A fitted model's guesses for materials that may not exist (not first-principles results):

According to ML-r²SCAN, BaKNbO6Sn (space group Cc, No. 9) has a shear modulus G of 93 GPa. At the ML-HSE06 level, tantalum oxide phosphate (space group C2/c, No. 15) shows an estimated band gap of 5.17 eV.